# Approximate values from a learned model for known or invented materials (not simulated directly)

With ML-r2SCAN, we obtain for Ba on GaN(10-10) an interface energy of 0.48 J/m2.
With ML-r2SCAN, we obtain for the YB12/In2AsP(001) contact an interface energy of 1.44 J/m2.
Calculations on the YZn3/4H-SiC(000-1) contact with ML-r2SCAN yield an interface energy of 1.54 J/m2.
Calculations on the Zr5Si3/β-Ga2O3(001) contact with ML-r2SCAN yield an interface energy of -1.99 J/m2.